These notes report only estimates from a machine-learned model of what the named methods would give, not calculations or measurements. Some random noise has been added.

The pair binding energy (neutral pair from neutral constituents, > 0 is attractive) that ML-HSE06 assigns to the (Li_In + Cl_P) complex in InP is about 2.3 eV.
The value we adopt for the ML-r2SCAN+rVV10 impurity-modified work of separation of strontium (111)/divanadium carbide (111) with 1.62 ML of hydrogen between film and substrate (remark: this method has passed no lab check, and failed one on pairs that react) is about 1.92 J m-2.
ML-r2SCAN+rVV10 | ruthenium aluminide (110) on lanthanum aluminate (10-14) with 3/4 ML of hydrogen between them (remark: this method failed a lab check: a work of adhesion's change between two substrates) | work of separation (relaxed, with the impurity staying on whichever surface gives the lower energy) | 1.7 J m-2
For the platinum (111)-on-vanadium nitride (001) interface carrying 1/4 ML of nitrogen (remark: not checked against measurements), we find the ML-r2SCAN relaxed adhesion energy (work per area to split the interface, minimized over which surface keeps the impurity) to be about 1.39 J m-2.
At the ML-r2SCAN level, the impurity-modified work of separation for lead (001)/tungsten dioxide (111) with 11.9 atoms/nm² of nitrogen between film and substrate (remark: not checked against measurements) is 0.4 J m-2.
Method: ML-HSE06; property: Eb (neutral defects, energy cost of separating the pair); structure: Ru on Si's site next to interstitial Ru in diamond cubic Si (Fd-3m); value: about 1.7 eV.
The ML-r2SCAN result for the interfacial dopant segregation energy of the scandium interstitial at the boundary between germanium (100) and a film of trinickel silicide (remark: an idealized interface) is -2.53 eV.
According to ML-r2SCAN, the relaxed adhesion energy (work per area to split the interface, minimized over which surface keeps the impurity) for WC-terminated ditungsten carbide (110) coated with tungsten (110), with aluminum at 8.8 atoms per nm² at the boundary (remark: not checked against measurements) equals 3.1 J m-2.
Within the ML-HSE06 approximation, the binding energy (positive if they attract) (between neutral defects) for the (V_Ti–Be_Sr) defect complex in tetragonal SrTiO3 takes the value 1.3 eV.
Here the relaxed adhesion energy (work per area to split the interface, minimized over which surface keeps the impurity) for gold (111) on B-terminated ditungsten boride (001) with a sheet density of 7.6e14 carbon atoms per cm² between them (remark: this method has passed no lab check, and failed one on pairs that react) is given by ML-r2SCAN+rVV10 as 1.3 J m-2.
What does ML-HSE06 give for the binding energy (positive if they attract) (between neutral defects) of a pair made of interstitial C and a Cu atom occupying a Si lattice site in 3C-silicon carbide? 3.00 eV.
The value we adopt for the ML-r2SCAN segregation energy (negative when the best interface site is more stable than a site inside the semiconductor) of interstitial hafnium where strontium (fcc) meets silicon (110) (remark: an idealized interface) is -0.72 eV.
With exchange and correlation described by ML-r2SCAN, the segregation energy (minimum dopant energy over interface sites minus its energy within the semiconductor) for an extra gold atom between lattice sites sitting between the barium monogermanide film and the silicon (100) surface (remark: an idealized interface) is -3.1 eV.
Evaluating the pair binding energy (positive if bound) for neutral pair from neutral constituents for the P–Mo complex (P_O–Moᵢ) in cubic scandium sesquioxide with ML-HSE06 gives 3.6 eV.
The pairing energy (positive means attraction) for neutral pair from neutral constituents that ML-HSE06 assigns to Se on O's site next to interstitial Ru in ZrSiO4 (I41/amd) is 0.64 eV.
Entry for La on Al's site next to interstitial Cr in theta-Al2O3 (C2/m): ML-HSE06 pairing energy (neutral defects, > 0 is attractive) = 0.9 eV.
The ML-HSE06 prediction for the binding energy (positive if they attract) (between neutral defects) of Mo_i–Bi_O in corundum (aluminium oxide) is 4.7 eV.
